Calculated results with some random noise added

formula, space group, case, theory, remark, result
HfO2, Pca21, F on O's site next to La on Hf's site, approximate HSE, -, charge-state transition level (+1/0) referenced to the VBM 0.29 eV
monoclinic ZrO₂, P2₁/c, silicon dopant on a zirconium site (Si_Zr), approximate HSE, some electrons of Si_Zr(-2) may be the host's own, charge-state transition level (−1/−2) referenced to the VBM 4.69 eV
C-type Y₂O₃, -, aluminum-hafnium pair (Al_Y–Hf_Y), approximate HSE, -, charge-state transition level (0/−1) referenced to the VBM 5.11 eV
4H-SiC, -, chlorine-phosphorus pair (Cl_C–P_Si), approximate HSE, -, charge-state transition level (+1/0) referenced to the VBM 2.47 eV
2H-MoS2, P63/mmc, P on S's site next to Ti on Mo's site, approximate HSE, at or just beyond a band edge in HSE06, charge-state transition level (0/−1) referenced to the VBM -0.24 eV
ZnO, -, magnesium-tin pair (Mg_Zn–Sn_Zn), approximate HSE, -, charge-state transition level (+2/+1) referenced to the VBM 2.22 eV
AlN, -, gallium-nitrogen pair (Ga_Al–Nᵢ), approximate HSE, -, charge-state transition level (0/−1) referenced to the VBM 3 eV
zircon (ZrSiO₄), -, fluorine-nitrogen pair (F_O–N_O), approximate HSE, F_O–N_O(+5) may not be converged; the host may rearrange around F_O–N_O(+5), charge-state transition level (+5/+2) referenced to the VBM 0.47 eV